Estimated by a model fitted to DFT

According to surrogate HSE06, Mo_i in the +3 charge state in CaF2 [Fm-3m] (fluorite-type) has a migration barrier of 2.73 eV.
According to ML-estimated HSE06, W_i(+2) in LiTaO3 [R3c] (rhombohedral) has a long-range migration barrier of 2.1 eV.
At the surrogate r2SCAN level, As(i) with charge +3 in TiO2 (anatase) shows an energy barrier for diffusion (excluding formation) of 1.44 eV.
According to surrogate r2SCAN, migration of interstitial rhenium in GaAs [F-43m] (zinc-blende, charge +2) has an energy barrier for diffusion (excluding formation) of 1.21 eV.
According to surrogate r2SCAN, migration of interstitial Si in ZrO2 [P42/nmc] (tetragonal, charge 0) has a hopping barrier for long-range diffusion of 1.49 eV.
At the ML-predicted r2SCAN level, the Se interstitial in charge state +2 in β-Ga2O3 shows a long-range migration barrier of 0.64 eV.
According to ML-predicted HSE06, Sb_int with charge +1 in Cu2O [Pn-3m] (cuprite) has a migration barrier of 0.71 eV.
According to ML-estimated HSE06, Ni(i)^+1 in AlN (wurtzite) has an activation energy for migration of 1 eV.
According to ML-predicted r2SCAN, Ni-site Ga with an adjacent Ni vacancy in NiSi (orthorhombic) has a migration barrier of 2.42 eV.
At the estimated r2SCAN level, the Ni interstitial [+1] in Si (diamond-cubic) shows a migration barrier of 0.19 eV.
At the ML-r2SCAN level, the interstitial W atom in charge state +3 in ZnSe [F-43m] (zinc-blende) shows a long-range migration barrier of 1.34 eV.
At the ML-estimated HSE06 level, Sc(Si) diffusing via V(Si) [-3] in 4H-SiC shows a kinetic barrier to long-range diffusion of 3.7 eV.
At the ML-estimated HSE06 level, migration of interstitial Al in SiO2 [P3221] (α-quartz, charge -1) shows an energy barrier for diffusion (excluding formation) of 1.43 eV.
At the estimated HSE06 level, Nb in interstitial configuration in the +3 charge state in YF3 [Pnma] (orthorhombic) shows an activation energy for migration of 1.92 eV.
According to ML-estimated HSE06, interstitial C diffusion in ZrSiO4 [I41/amd] (zircon-type, charge -2) has a migration barrier of 1.33 eV.
According to surrogate r2SCAN, Ca on Ta moving with a neighbouring V_Ta in bcc Ta has a diffusion barrier of 1.06 eV.
According to surrogate HSE06, Nb migration by the vacancy mechanism in AlAs [F-43m] (zinc-blende, on Al's site, paired with a vacancy of Al, charge -4) has a migration barrier of 2.19 eV.
According to ML-predicted r2SCAN, F interstitial, q = +1 in ZnTe [F-43m] (zinc-blende) has a kinetic barrier to long-range diffusion of 0.75 eV.
According to ML-estimated r2SCAN, Cu migration by the interstitial mechanism in Sc2O3 [Ia-3] (bixbyite, charge +1) has a migration barrier of 0.8 eV.
According to ML-predicted r2SCAN, the -1 state of La_Mg bound to a nearest-neighbour Mg vacancy in rock-salt MgO has a migration barrier of 2.92 eV.
According to estimated HSE06, Ga_int^0 in BeO (wurtzite) has a migration energy of 1.09 eV.
According to ML-predicted r2SCAN, Fe migration by the interstitial mechanism in SiGe [F-43m] (ordered zinc-blende, charge +2) has a rate-limiting migration barrier of 0.7 eV.
At the estimated r2SCAN level, the Mn_In–V_In complex with charge -2 in InP (zinc-blende) shows a rate-limiting migration barrier of 1.88 eV.
At the ML-estimated HSE06 level, migration of interstitial Ti in BAs [F-43m] (zinc-blende, charge +3) shows a migration barrier of 2.64 eV.